{"compound": "glassy Zn-In-Mg-O (cation ratio Zn:In:Mg = 71:18:11)", "method": "ML-r2SCAN+rVV10", "remark": "a learned potential made the glass", "density [g cm⁻³]": 5.6}